compound; space group; method; shear modulus [GPa]
Au2 O4 Sr1; Fd-3m; ML-r2SCAN+U+rVV10; 21.3
Al3 B1 La1; Pnma; ML-r2SCAN; 65
Mn15 Sb16 Sr8 V1; Cm; ML-r2SCAN+rVV10; 25.1
TiVInGa4O12; P4/n; ML-r2SCAN; 64
K5PdPt4F5; P63/mmc; ML-r2SCAN+rVV10; 27.0
CuCo3S8; R-3; ML-r2SCAN; 68
EuSiGeSe3S3; P-1; ML-r2SCAN+rVV10; 12.3
Ir2 Mn1 Se4; Fd-3m; ML-r2SCAN; 38.6
La3PTe3; R3c; ML-r2SCAN+rVV10; 31.4
Ga3 La2 Pd4; Cmce; ML-r2SCAN; 26.0
Co4 La3 Nd1 O12; Pnn2; ML-r2SCAN+U; 94
As1 La6 Si5 Y2; I4mm; ML-r2SCAN; 34.4
Bi3 Dy4 Te1; I4/mmm; ML-r2SCAN; 38.4
CaInCuAl3; R-3m; ML-r2SCAN; 44.0
Ba2 Ir2 Mn1 Se6; C2/m; ML-r2SCAN; 27.1
Ru48 Ta15 Zn1; Fmm2; ML-r2SCAN; 135
Al1 Cd1 Ga1 S4; I-4; ML-r2SCAN; 22.8
ScPtP; P-3m1; ML-r2SCAN+D4; 47.5
Cd2 Hg1 S2 Se1; P3m1; ML-r2SCAN+rVV10; 14.3
La19 Sb6 Sn3 Te10; P4mm; ML-r2SCAN+rVV10; 30.8
NdAg3OBr4; P4/nmm; ML-r2SCAN; 13.5
Mn2 O8 S1 Se1; Imm2; ML-r2SCAN+U; 39.0
Cu1 In1 S4 Sn1; P4_322; ML-r2SCAN+rVV10; 35.5
Cr1 S4 Tm2; Pca2_1; ML-r2SCAN; 41.8
Au1 Li3 Pt1; R3m; ML-r2SCAN; 24.9
Mg4PbS5; P3m1; ML-r2SCAN; 19.6
Ba6 La1 Nb5 O19; Pnnm; ML-r2SCAN; 62
As1 Au1 Ba1; P6_3/mmc; ML-r2SCAN+rVV10; 36.7
Ag1 Cs1 La2 Se4; Cmcm; ML-r2SCAN; 20.2
Ge2 O7 Sb2; Pc; ML-r2SCAN; 30.8
Se4 Sn2 Zr1; Pbam; ML-r2SCAN; 9.2
F3 Nb1 Ni1; Cmcm; ML-r2SCAN; 25.2